# A fitted model's guesses for materials that may not exist

| compound | functional | remark | result |
|---|---|---|---|
| amorphous Si0.59Nb0.26Mg0.15O1.98 | ML-r2SCAN meta-GGA | a learned potential made the glass | estimated gap with tail states 3.38 eV |
| amorphous As0.15Sb0.06Se0.08S0.71 | ML-HSE06 hybrid DFT | a learned potential made the glass | estimated gap without tail states 2.49 eV |
| amorphous Si75La13Ta12 oxynitride with 14% N | ML-HSE06 hybrid DFT | a learned potential made the glass | estimated gap with tail states 4.32 eV |
| amorphous Si0.42Mg0.32Al0.26O1.55 | ML-r2SCAN meta-GGA | a learned potential made the glass | estimated gap with tail states 4.26 eV |
| amorphous Si19Ge2S79 | ML-r²SCAN+D3 | a learned potential made the glass | estimated gap without tail states 2.74 eV |
| amorphous Ge0.27Si0.06Se0.13S0.54 | ML-HSE06 hybrid DFT | a learned potential made the glass | estimated gap without tail states 2.88 eV |
| amorphous As0.22Se0.78 | ML-HSE06 hybrid DFT | a learned potential made the glass | estimated gap without tail states 2.16 eV |
| amorphous Al0.51Si0.29Y0.2O1.65 | ML-HSE06 hybrid DFT | a learned potential made the glass | estimated gap with tail states 5.55 eV |
| amorphous La0.61Si0.31Ta0.08O1.74 | ML-HSE06 hybrid DFT | a learned potential made the glass | estimated gap with tail states 5.40 eV |
| amorphous Sc0.91Al0.09Ox | ML-r2SCAN meta-GGA | a learned potential made the glass | estimated gap with tail states 3.98 eV |
| amorphous Si0.09Sb0.27Te0.5Se0.14 | ML-r²SCAN+D3 | a learned potential made the glass | estimated gap without tail states 1.21 eV |
| amorphous Si0.34Sr0.3Mg0.27Y0.09O1.38 | ML-HSE06 hybrid DFT | a learned potential made the glass | estimated gap with tail states 5.18 eV |
| amorphous Si74Mg26 oxide | ML-r2SCAN meta-GGA | a learned potential made the glass | estimated gap with tail states 4.45 eV |
| amorphous As64Mg20Ta16 oxynitride with 38% N | ML-r2SCAN meta-GGA | a learned potential made the glass | estimated gap with tail states 2.44 eV |
| amorphous Ga0.19Ge0.31Si0.04S0.46 | ML-HSE06 hybrid DFT | a learned potential made the glass | estimated gap without tail states 2.09 eV |
| amorphous Te0.49S0.51 | ML-HSE06 hybrid DFT | a learned potential made the glass | estimated gap without tail states 1.52 eV |
| amorphous As73Al27 oxynitride with 23% N | ML-HSE06 hybrid DFT | a learned potential made the glass | estimated gap with tail states 3.65 eV |
| amorphous In0.31Mg0.28Y0.27Ta0.14O1.5 | ML-HSE06 hybrid DFT | a learned potential made the glass | estimated gap with tail states 4.32 eV |
| amorphous Ge0.15Sb0.04Te0.81 | ML-r²SCAN+D3 | a learned potential made the glass | estimated gap without tail states 0.91 eV |
| amorphous aluminum silicon oxynitride (Si/(Al+Si) = 0.15, N/(N+O) = 0.35) | ML-HSE06 hybrid DFT | a learned potential made the glass | estimated gap with tail states 4.02 eV |
| amorphous Ga0.28Se0.72 | ML-HSE06 hybrid DFT | a learned potential made the glass | estimated gap without tail states 1.96 eV |
| amorphous Ga0.11Ge0.47S0.42 | ML-HSE06 hybrid DFT | a learned potential made the glass | estimated gap without tail states 1.85 eV |
| amorphous Sr0.62Si0.24Ta0.1Y0.04O1.41 | ML-r2SCAN meta-GGA | a learned potential made the glass | estimated gap with tail states 3.88 eV |
| amorphous Si56Al27Sc17 oxynitride with 25% N | ML-HSE06 hybrid DFT | a learned potential made the glass | estimated gap with tail states 4.38 eV |
| amorphous titanium silicon oxynitride (Si/(Ti+Si) = 0.47, N/(N+O) = 0.36) | ML-HSE06 hybrid DFT | a learned potential made the glass | estimated gap with tail states 2.87 eV |
| amorphous tantalum germanium oxynitride (Ge/(Ta+Ge) = 0.49, N/(N+O) = 0.1) | ML-r2SCAN meta-GGA | a learned potential made the glass | estimated gap with tail states 3.18 eV |
| amorphous Si0.52Mg0.4Ti0.08O1.6 | ML-HSE06 hybrid DFT | a learned potential made the glass | estimated gap with tail states 4.58 eV |
| amorphous Ga0.11Ge0.14As0.17Te0.23S0.35 | ML-r²SCAN+D3 | a learned potential made the glass | estimated gap without tail states 1.40 eV |
| amorphous Si0.71As0.09Sb0.2 | ML-r²SCAN+D3 | a learned potential made the glass | estimated gap without tail states 1.48 eV |
| amorphous Si78Mg12V10 oxynitride with 30% N | ML-r2SCAN meta-GGA | a learned potential made the glass | estimated gap with tail states 2.25 eV |
| amorphous As0.25Te0.31Se0.44 | ML-r²SCAN+D3 | a learned potential made the glass | estimated gap without tail states 1.25 eV |
| amorphous Mg62Y32Sc6 oxide | ML-r2SCAN meta-GGA | a learned potential made the glass | estimated gap with tail states 3.68 eV |